Estimated by a model fitted to DFT

film of Pt3Ge2(101) on TlF3(101) by estimated r2SCAN+rVV10 (remark: this method failed a lab check: work of separation) -> work of interfacial separation 1.77 J/m^2